formula	space group	case	functional	remark	result
monoclinic K₂SiTe₃	Cc, no. 9	-	ML-r2SCAN and r2SCAN+rVV10	-	high-frequency relative permittivity 4.95
Ba2PrGaSe5	Cmc21	-	ML-r2SCAN+rVV10	-	formation enthalpy -1.91 eV atom⁻¹
tetragonal Au₃CaGe	P4/nmm, no. 129	(Au_Ca + Ca_Au) defect complex, charge: 0	ML-r²SCAN	-	close anti-site pair energy 1.76 eV
orthorhombic CuCo₆Ti₅	Immm, no. 71	-	ML-r²SCAN	-	formation enthalpy -0.32 eV atom⁻¹
HfGa₂/InAlAs₂ (001) stack	-	-	ML-r²SCAN	-	interfacial energy 0.67 J m-2
orthorhombic Ni₂Rh(0 1 5)	Immm, no. 71	-	ML-r²SCAN	-	E_vac − E_F 4.85 eV
Pt (111) [Fm3̄m]/B₆As (101̄1) [R3̄m] contact	-	-	ML-r2SCAN+rVV10 with HSE06 band edges	this method failed a lab check	n-type SBH 1.85 eV
Y11Al20MoO48	F222	-	ML-r²SCAN	-	average electron effective mass 3.9 mₑ
Sc4C2AsS	P-6m2	-	ML-r²SCAN	-	shear modulus G 84 GPa
GaAsSb (50% Sb)/AlSb interface on a (001) Al₀.₉₃₇₅Ga₀.₀₆₂₅As₀.₄₃₇₅Sb₀.₅₆₂₅ substrate	-	-	ML-HSE06+SOC	this method failed a lab check	electron barrier from the first layer into the second layer 0.48 eV
orthorhombic NiYN₂	Pnma, no. 62	-	ML-r²SCAN	-	bulk elastic modulus 175 GPa
SrGd2BO5	Cm	(010) surface, from the bulk band edges	ML-r²SCAN	-	ionization potential 2.71 eV
melt-quenched amorphous CuZr (atomic ratio Cu:Zr = 78:22)	-	-	ML-r²SCAN	a learned potential made the glass	formation energy -0.05 eV atom⁻¹
orthorhombic Ti₃ZnBi₂Sr₂O₁₂	Cmm2, no. 35	-	ML-r²SCAN	-	average electron effective mass 1.12 mₑ
monoclinic PbGeP₂O₈(1 0 1)	C2/m, no. 12	from the bulk band edges	ML-r²SCAN	-	ionization potential 8.08 eV
InSn18As6	P1	-	ML-r²SCAN	-	formation enthalpy 0.00 eV atom⁻¹